ML-r²SCAN gives a dilute S impurity in Mo [Im-3m] a heat of solution with respect to the pure elemental solute of 1.24 eV.
ML-r2SCAN with HSE06 band edges predicts that the TiSi2/diamond (111) interface (remark: this method failed a lab check) has an electron barrier height of 3.97 eV.
ML-HSE06 on a learned potential's paths predicts that oxygen vacancy diffusion in TlPb2Ta3O10 [P4/mmm] (ion charge: -2, path: the easiest) has a migration energy ΔE_m of 0.60 eV.
ML-r2SCAN+rVV10 on a learned potential's paths predicts that aluminum diffusing interstitially in ordered Ga0.5Al0.5As [R3m] (ion charge: 3, path: the easiest) has a migration energy ΔE_m of 0.96 eV.
ML-r2SCAN+rVV10 predicts that cubic ZnGa2O4 (111) grown on hexagonal La (0001) (remark: this method failed a lab check) has an interfacial work of separation of 3.54 J/m².
ML-r2SCAN+U gives a (010)-oriented surface of Ni2Bi6Sb4IrO20 [Pmn21] (from the bulk band edges) an IP of 4.71 eV.
ML-r²SCAN predicts that U3WO8 [I41/a] has an enthalpy of formation of -3.31 eV atom⁻¹.
ML-r2SCAN+rVV10 predicts that hexagonal NbSe2 (0001) grown on hexagonal ZnS (0001)A [4H polytype] (remark: this method failed a lab check) has an interfacial work of separation of 0.35 J/m².
ML-r²SCAN predicts that Cr16BeB15 [Amm2] has an electron-phonon resistivity at 300 K of 35.4 μΩ-cm.
an ML model of a dielectric-dependent hybrid with spin–orbit coupling predicts that a SrZr0.5Ti0.5O3/SrHfO3 heterostructure, (001) orientation, at the in-plane lattice constant of PrScO3 (remark: this method failed a lab check) has a valence-band offset (SrZr0.5Ti0.5O3 minus SrHfO3) of 0.36 eV.
ML-r²SCAN predicts that gamma-NaAlO2 has a shear modulus G of 42.3 GPa.
ML-r²SCAN predicts that Sr2YVO6 [Cmc21] (remark: without LO-TO splitting) has a highest-frequency Γ mode without LO–TO splitting of 874 1/cm.
ML-r²SCAN gives the RuO2/AlN (10-10) interface an interface energy of -1.38 J/m².
ML-r²SCAN predicts that TlAc2PuO8 [P2/m] has an ε(0) of 18.8.
ML-r2SCAN+rVV10 with HSE06 band edges gives Fm-3m KBr(100) on Fd-3m MgRh2O4(100) a valence-band offset (KBr minus MgRh2O4) of -1.72 eV.
ML-r2SCAN with hybrid band edges gives In2S3 on single-layer MoS2 (remark: a learned potential made the glass; this method failed a lab check) a conduction-band offset (In2S3 minus MoS2) of 0.49 eV.